ML-r2SCAN+rVV10 with HSE06 band edges predicts that an orthorhombic Si2N2O(100)/trigonal InSiTe3(0001) heterostructure has an Ev(Si2N2O) - Ev(InSiTe3) of -3.16 eV.